amorphous Si0.51B0.49O1.17N0.39; ML-r2SCAN+rVV10 (remark: a learned potential made the glass); formation energy -2.25 eV/atom
crystalline HfNbC2 on amorphous ZrO2; ML-r2SCAN (remark: a learned potential made the glass; this method failed a lab check); effective work function 3.93 eV
Zn16Mg7PbS24 (Pm, monoclinic), bismuth-on-lead substitution (BiPb); ML-HSE06 (remark: further charges may be stable); transition level above valence band (0/-1) 2.06 eV
GaAs0.25P0.75/AlAs0.875P0.125 heterostructure (substrate: In0.1875Ga0.8125P(001)); ML-HSE06+SOC (remark: this method failed a lab check); electron barrier from the first layer into the second -0.43 eV
CoPSe (P213), N on Se's site; ML-HSE06 (remark: further charges may be stable); transition level above valence band (0/-1) 0.45 eV
La2In3Al2 (C2/m), neutral Al vacancy, Al-rich; ML-r2SCAN; formation energy 1.10 eV
PtRhTa6 (Pm-3, cubic); ML-r2SCAN; shear modulus 118 GPa
InGaAs2/a-La0.6Al0.4O1.5 interface; ML-r2SCAN with hybrid band edges (remark: a learned potential made the glass; this method failed a lab check); electron barrier 2.97 eV
Zn2SiS4 (P2_1/c, monoclinic); ML-r2SCAN+rVV10; mean electron effective mass 0.43 m_e
WHfN3 (Cmcm, orthorhombic); ML-r2SCAN; predicted band gap 0.00 eV
Y2MgTl2S5 (Cm, monoclinic), at 300 K; ML-r2SCAN; isotopically pure lattice thermal conductivity 0.99 W/(m K)
Ru2Ga4ZnO11 (C2, monoclinic); ML-r2SCAN+U (remark: without LO-TO splitting); highest zone-center phonon frequency 755 cm-1
RuMg2Sr4O4 (I4/mmm, tetragonal); ML-r2SCAN+rVV10; predicted band gap 0.00 eV
Cr2AlC(0001) on Bi2Te2Se(0001); ML-r2SCAN+rVV10 (remark: this method failed a lab check); work of separation 2.12 J/m²
Mg2Te3 (P-31m), (0001) surface; ML-r2SCAN+rVV10; ionization energy 5.73 eV
Fe3Si4O12 (P-1, triclinic), (121)-oriented surface; ML-r2SCAN; ionization energy 5.98 eV
SnCo2Na3O8 (Pna2_1, orthorhombic); ML-r2SCAN+U; hole mass 9.8 m_e
I41md TaAs(001) on I-42d AgInSe2(110); ML-r2SCAN+rVV10 (remark: this method failed a lab check); work of separation 2.62 J/m²
α-Ca3N2, (111)-oriented surface; ML-r2SCAN; ionization energy 2.33 eV
Y4BC2SeS6 (P-3m1, trigonal), (10-12)-oriented surface; ML-r2SCAN; work function 4.67 eV
In impurity in Ti at T = 550 K; ML-r2SCAN; free energy of segregation to grain boundaries -0.23 eV
Ga2O3 (C2/m, monoclinic), cobalt-on-gallium substitution (CoGa); ML-PBE0 (remark: further charges may be stable); transition level above valence band (0/-1) 2.78 eV
full-Heusler AlCrCo2, (331)-oriented surface; ML-r2SCAN; surface energy 2.79 J/m2
V4Si8CN3 (I-4m2, tetragonal), nitrogen vacancy (v_N) diffusion, path: the easiest; ML-r2SCAN on a learned potential's paths; migration barrier 2.63 eV
amorphous SiO2/HfO2 gate stack with 50% Ag–50% Ga oxide dipole layer; ML-r2SCAN (remark: a learned potential made the glass; this method failed a lab check; the HfO2 is largely crystalline); threshold shift -0.620 V
CoNpTiO6 (C2, monoclinic); ML-HSE06; predicted band gap 2.55 eV
Hf2N2Te (P6_3/mmc, hexagonal); ML-r2SCAN (remark: without LO-TO splitting); highest zone-center phonon frequency 623 cm-1
FeLu/a-HfSiO4, with 4.5 interfacial O atoms per nm²; ML-r2SCAN (remark: a learned potential made the glass); unrelaxed work of separation 2.47 J/m²
Ga3Pd2La (Cmcm, orthorhombic); ML-r2SCAN; bulk modulus 107 GPa
PtSn16Ca2Sr3 (Imm2, orthorhombic), (110)-oriented surface; ML-RPBE; adsorption energy of H by RPBE 0.00 eV
V2PtBaNa2O8 (P-3, trigonal), at 300 K; ML-r2SCAN+U; isotopically pure lattice thermal conductivity 1.38 W/(m K)
CdAs4Se7 (P-3m1, trigonal), (10-12)-oriented surface; ML-r2SCAN+rVV10; surface energy 0.37 J/m2